Estimates, from a fitted model

Columns: ML-estimated C33 [gigapascals]; ML-estimated bulk modulus [GPa]
RbCaCl3: 51 24
Ru<sub>0.96</sub>Ir<sub>0.04</sub>O<sub>2</sub>: 527 280
Mg<sub>0.01</sub>In<sub>0.99</sub>CO<sub>3</sub>: 115 100
CaSc<sub>2</sub>: 60 38
Ba2Cd3As4: 81 47
Be2GaPN4: 494 220
Rb<sub>2</sub>Al<sub>2</sub>In<sub>2</sub>HgSe<sub>8</sub>: 42.1 22
KNiBr<sub>3</sub>: 41.7 20
Al<sub>3</sub>Pb: 96 57
CsAlSe2: 36.4 16
tetragonal Ba<sub>2</sub>Sr<sub>2</sub>Sb<sub>2</sub>O (I4/mmm, no. 139): 68 41
Bi3Ga3Li3RbS11: 66 33
VGe2 (P6422): 341 140
PrIS: 57 38
Rb<sub>4</sub>Mg<sub>3</sub>Co<sub>2</sub>Cl<sub>14</sub>: 44.2 24
CoTe: 152 80
NdCr<sub>3</sub>: 157 90
tetragonal SrIBr (P4/nmm, no. 129): 37.1 25
Ba3ZrMn3O11: 211 110
KS<sub>6</sub>: 31.6 12
tetragonal PrCuNi<sub>8</sub>Ge<sub>4</sub> (I4/mcm, no. 140): 265 150
F<sub>2</sub>: 11.0 4.0
Ru2.8Sn1.2 (P63/mmc): 342 210
MoC: 818 350